A fitted model's guesses for real and hypothetical materials (not simulated directly).

| crystal | symmetry | theory | elastic anisotropy (universal index) |
|---|---|---|---|
| orthorhombic Cs2Li3FeO4 | Ibam | ML-r²SCAN+U | 0.81 |
| SrCaPt2Al4 | Amm2 | ML-r²SCAN | 0.84 |
| hexagonal Sc3NZn3Ge2 | P-62m | ML-r²SCAN | 0.145 |
| orthorhombic W2Pd3Pt | Pmm2 | ML-r²SCAN | 0.80 |
| orthorhombic TiMnIr | Amm2 | ML-r²SCAN | 0.171 |
| K2NaAgO2 | P-43m | ML-r²SCAN | 1.02 |
| trigonal CaCrCu2Ge2 | P-3m1 | ML-r²SCAN | 0.78 |
| orthorhombic Fe2NiPdS2 | Pnnm | ML-r²SCAN | 0.30 |
| orthorhombic CaY2MgAu2In3 | Amm2 | ML-r²SCAN | 1.01 |
| orthorhombic BaLaPd6 | Amm2 | ML-r²SCAN | 0.45 |
| orthorhombic HfFe2B4 | Immm | ML-r²SCAN | 0.149 |
| rhombohedral AcLaCd3Si21P8 | R3 | ML-r²SCAN | 0.238 |
| monoclinic ZrSeTe | P21/m | ML-r²SCAN+rVV10 | 3.3 |
| orthorhombic NaHf4Mn10B14 | Imm2 | ML-r²SCAN | 0.44 |
| trigonal Na2Nb2O3F6 | P3121 | ML-r²SCAN | 1.67 |
| LiLaGe | P-62m | ML-r²SCAN | 0.30 |